Machine-learning estimates, not calculations

Compound	Theory	Remark	W_sep [J/m²]
rhombohedral KPrTe2(0001) covered by cubic TaIr3(111)	ML-r2SCAN+rVV10	this method failed a lab check: work of separation	0.56